Output of a DFT surrogate for real and hypothetical materials

| crystal | symmetry | method | static permittivity |
|---|---|---|---|
| RaCaCuO3 | C2/m, No. 12 | ML-r2SCAN and HSE06 | 14 |
| Dion–Jacobson CsNdTa2O7 | P4/mmm, No. 123 | ML-DFT (r2SCAN) | 40 |
| Ba5Sr5Zr4As6N6 | P-1, No. 2 | ML-DFT (r2SCAN) | 22 |
| CsSmMo2O8 | Pccm, No. 49 | ML-DFT (r2SCAN) | 9 |